Surrogate-model predictions for materials that may not exist

When CuZn(110) in contact with tungsten monoboride (110) (α-MoB structure) is calculated with ML-r2SCAN+rVV10 (remark: this method failed a lab check), the work of separation is 3.01 J/m^2.

When the hexagonal rhenium(0001)/trigonal boron oxide (10$\bar{1}$1) contact, fit 2 is calculated with ML-r2SCAN+rVV10 with HSE06 band edges (remark: this method failed a lab check), the Schottky barrier to the conduction band is 3.34 eV.

We ran ML-r²SCAN on Zr$_6$Pb$_2$N in C2/m and found that its E$_{form}$ is -0.65 eV atom⁻¹.

We ran ML-r²SCAN on a (0001)-oriented surface of BaYPd$_4$In$_2$ in P$\bar{6}$m2 and found that its surface energy per unit area is 0.74 J/m^2.